Estimates, from a fitted model

For each compound: ML-estimated lattice constant a [Å]; ML-estimated Debye temperature Θ_D [kelvins]; ML-estimated enthalpy of formation from the elements [eV/at.]
TaAlAg2 (Fm-3m) = 6.32, 226, -0.01
GaNb4Te4Se4 (No. 216) = 11.13, 223, -0.76
Lu0.8Sc0.2CoS3 (No. 185) = 9.30, 322, -1.35
Pt6LiCs (No. 148) = 6.35, 194, -0.26
AgBiP2Te6 (No. 148) = 7.15, 154, -0.08
La0.0546Ce0.8554Fe4Sb11.97 (Im-3) = 9.30, 303, -0.23
Te4As (No. 124) = 5.976, 162, 0.01
Mn5B2As (No. 140) = 5.644, 514, -0.37
Ga12Mg17 (No. 217) = 9.89, 314, -0.18
S0.5Sb0.5 (No. 166) = 4.096, 211, -0.26
H2MnCl6 (No. 225) = 7.84, 189, -0.85
TiCl (No. 225) = 4.110, 303, -1.31
Pd2CsSe3 (No. 166) = 7.47, 142, -0.67
FeNa6Se4 (No. 186) = 9.65, 236, -1.11
MoSi2S6 (No. 136) = 6.74, 283, -0.75
LaBSe2O (No. 129) = 7.60, 214, -2.04